Calculated results with some random noise added

HfO2, -1 state of the H interstitial, monoclinic; approximate r2SCAN (remark: The r2SCAN search in the smaller supercell gave a path whose top lies 0.5 eV above this path's highest saddle in that same cell); kinetic barrier to long-range diffusion (within the (1 0 0) plane): 1.24 eV